At the ML-r2SCAN with hybrid band edges level, amorphous ZrO2 on monolayer WS2 (remark: a learned potential made the glass; this method failed a lab check) shows a CBO (ZrO$_2$ minus WS$_2$) of 1.4 eV.

At the ML-HSE06 + SOC level, the interface of In$_{0.3125}$Ga$_{0.6875}$As$_{0.125}$Sb$_{0.875}$ with Al$_{0.5}$Ga$_{0.5}$As$_{0.5}$Sb$_{0.5}$, coherently strained to (001)-oriented GaSb (remark: this method failed a lab check) shows a conduction band offset E$_c$(Al$_{0.5}$Ga$_{0.5}$As$_{0.5}$Sb$_{0.5}$) − E$_c$(In$_{0.3125}$Ga$_{0.6875}$As$_{0.125}$Sb$_{0.875}$) of 0.3 eV.

According to ML-HSE06 + SOC, the interface of Si with Ga$_{0.75}$In$_{0.25}$As, coherently strained to (110)-oriented GaAs (remark: this method failed a lab check) has a valence band offset E$_v$(Si) − E$_v$(In$_{0.25}$Ga$_{0.75}$As) of -0.2 eV.

According to ML-r2SCAN+rVV10, K$_2$Li$_4$SeO$_6$ (I2$_1$2$_1$2$_1$, no. 24) has a shear modulus of 37 GPa.

According to ML-DFT-HSE06, BaZn$_2$As$_2$ (P$\bar{3}$m1, no. 164) has an electronic dielectric constant of 11.

At the ML-r2SCAN+rVV10 level, Co(10$\bar{1}$0)/1L GaS shows an unrelaxed work of adhesion of 0.9 J/m2.

At the ML-DFT-r2SCAN level, Sc5AuSe2O6 (Cm) shows an average lattice thermal conductivity κ$_L$ at room temperature without isotope scattering (Boltzmann transport equation, r2SCAN) of 4 W/m·K.

According to ML-DFT-r2SCAN, Au5Tc2 (P63/mmc) has a shear modulus of 32 GPa.

At the ML-r2SCAN+rVV10 level, K$_4$GdY$_3$O$_8$ (R$\bar{3}$m, no. 166) shows a hole eff. mass of 2.4 m0.

According to ML-DFT-r2SCAN, the Ru(Hg) alloy at 400 K has a ΔG$_{seg}$ at grain boundaries of -0.9 eV.

According to ML-DFT-HSE06, Zn$_5$Al$_6$Si$_5$As$_{16}$ (P$\bar{4}$, no. 81) has a predicted VBM–CBM gap of 1.8 eV.

At the ML-HSE06 + SOC level, the interface of Ge$_{0.25}$Si$_{0.75}$ with Ge$_{0.6875}$Si$_{0.3125}$, coherently strained to (001)-oriented Ge (remark: this method failed a lab check) shows a valence band offset E$_v$(Si$_{0.75}$Ge$_{0.25}$) − E$_v$(Si$_{0.3125}$Ge$_{0.6875}$) of -0.2 eV.

At the ML-r2SCAN with HSE06's shift level, amorphous Mo78La22 oxynitride with 31% N (remark: a learned potential made the glass; this method failed a lab check) shows a predicted Tauc optical gap of 3.3 eV.

According to ML-DFT-HSE06, Zn2FeTi2TaO10 (Pbcm) has a predicted VBM–CBM gap of 3.6 eV.

According to ML-r2SCAN+rVV10, Al$_2$SeS$_2$ (110) (Cc, no. 9) has a surface energy per unit area of 0.6 J/m2.

At the ML-r2SCAN+rVV10 level, LuSbO$_4$ (I$\bar{4}$2m, no. 121) shows an average electron effective mass of 0.4 m0.

According to ML-DFT-r2SCAN, MgZrTc$_4$ (10$\bar{1}$2) (P6$_3$mc, no. 186) has a work function Φ of 4.1 eV.

According to ML-DFT-HSE06, amorphous Sc81Se19 oxide (remark: a learned potential made the glass) has a predicted electronic gap counting tail states of 4.6 eV.

According to an ML model of a learned potential, glassy SrSiYO$_x$N$_y$ (Sr:Si:Y = 50:27:23, O:N = 76:24) has a mass density of 4.2 g/cm3.

According to an ML model of a dielectric-dependent hybrid + SOC, the interface of NaSbO$_3$ with LaScO$_3$, coherently strained to (001)-oriented NdGaO$_3$ (remark: this method failed a lab check) has a valence band offset E$_v$(NaSbO$_3$) − E$_v$(LaScO$_3$) of -1.0 eV.

At the ML-DFT-r2SCAN level, Ag$_3$Ni$_2$Ga (Pm$\bar{3}$n, no. 223) shows a shear modulus of 41 GPa.

According to ML-DFT-r2SCAN, KIr$_2$Si$_2$ (I4/mmm, no. 139) has a shear modulus of 46 GPa.

At the ML-r2SCAN+rVV10 level, Ru(0001) on Ga2O3(010) (β-gallia structure) (remark: this method failed a lab check) shows an interfacial cleavage energy of 2.4 J/m2.

According to ML-DFT-HSE06, Au$_4$PCl (P3, no. 143) has a predicted VBM–CBM gap of 0.1 eV.